ML-r²SCAN predicts that amorphous MgO/Al2O3-doped SiO2 (13.5 mol% MgO and 4.2 mol% Al2O3) (remark: a learned potential made the glass) has an estimated gap with tail states of 4.7 eV.

ML-HSE06 predicts that a-Te83Ge13Si4 (remark: a learned potential made the glass) has an estimated gap without tail states of 1.3 eV.

ML-r²SCAN+D3 predicts that amorphous Ge27As11Ga12S50 (remark: a learned potential made the glass) has an estimated gap without tail states of 1.8 eV.

ML-HSE06 predicts that a-Te63Ge25S12 (remark: a learned potential made the glass) has an estimated gap without tail states of 1.4 eV.